{"formula": "Ti₂Al₉BN₁₂", "sg": "Pmn2₁", "xc": "ML-DFT (r2SCAN)", "electronic dielectric permittivity εel (r2SCAN meta-GGA)": 5.65}
{"formula": "melt-quenched amorphous TeMgYON (25 at.% Te, 11.1 at.% Mg, 4.9 at.% Y, 40.1 at.% O and 18.9 at.% N)", "xc": "ML-DFT (r2SCAN)", "remark": "a learned potential made the glass", "per-atom formation energy [eV atom⁻¹]": -1.54}
{"formula": "melt-quenched amorphous Se-As-Ga-Ge (8 at.% As, 5 at.% Ga and 4 at.% Ge, balance Se)", "xc": "ML-hybrid DFT (HSE06)", "remark": "a learned potential made the glass", "estimated band gap Eg excluding band-tail states [eV]": 2.09}
{"formula": "Zr₃Ga/Al₂O₃ interface, with 2 O/nm² at the interface", "xc": "ML-DFT (r2SCAN)", "remark": "a learned potential made the glass; this method failed a lab check", "effective work function of the metal on the dielectric [eV]": 3.72}
{"formula": "Sr₃Ti₄ZnSn₄S₁₅O₅", "sg": "P-42₁m", "xc": "ML-r2SCAN+rVV10", "estimated band gap [eV]": 1.28}
{"formula": "Y₂NiRhGa₄", "sg": "Amm2", "case": "(100)-oriented surface", "xc": "ML-DFT (r2SCAN)", "specific surface energy [J/m^2]": 1.52}
{"formula": "Tl2Cr3S6", "sg": "C2/m", "xc": "ML-r2SCAN+D4", "modulus of rigidity [GPa]": 23.4}
{"formula": "melt-quenched amorphous tellurium strontium oxide (Te₀.₇₅Sr₀.₂₅O₁.₇₅)", "xc": "ML-DFT (r2SCAN)", "remark": "a learned potential made the glass", "per-atom formation energy [eV atom⁻¹]": -1.80}
{"formula": "melt-quenched amorphous Se-S-Sb (29 at.% S and 17 at.% Sb, balance Se)", "xc": "ML-DFT (r2SCAN)", "remark": "a learned potential made the glass", "static relative permittivity": 13.1}
{"formula": "Pnma PbCl2(001) on Fd-3m La2Zr2O7(110)", "xc": "ML-r2SCAN+rVV10 with HSE06 band edges", "ΔEv (PbCl₂ relative to La₂Zr₂O₇) [eV]": 0.15}
{"formula": "C₂₆H₂₄MnN₆O₂S₂", "sg": "P-1", "case": "(010)-oriented surface, from the bulk band edges", "xc": "ML-hybrid DFT (HSE06)", "ionisation energy [eV]": 5.22}
{"formula": "Sr₂P₂S₆", "sg": "P2₁/c", "case": "F-on-S substitution (F_{S})", "xc": "ML-r2SCAN with HSE06 band edges", "remark": "further charges may be stable", "ε(+1/0) − Ev [eV]": 1.88}
{"formula": "PdGa on AlGaN2(0001)", "xc": "ML-r2SCAN with HSE06 band edges", "remark": "this method failed a lab check", "electron barrier height [eV]": 1.92}
{"formula": "Ga₂HfTaN₅", "sg": "Pc", "case": "temperature: 300", "xc": "ML-DFT (r2SCAN)", "lattice contribution to the thermal conductivity at 300 K (directional average, single isotope per element, r2SCAN + BTE) [W/(m K)]": 17.9}
{"formula": "Co2HI4", "sg": "I-42m", "case": "(100) surface", "xc": "ML-r2SCAN+rVV10", "specific surface energy [J/m^2]": 0.21}
{"formula": "melt-quenched amorphous aluminum yttrium silicon oxide (Al₀.₆₆Y₀.₃Si₀.₀₄O₁.₅₂)", "xc": "ML-r2SCAN+rVV10", "remark": "a learned potential made the glass", "energy of formation ΔEf [eV atom⁻¹]": -3.42}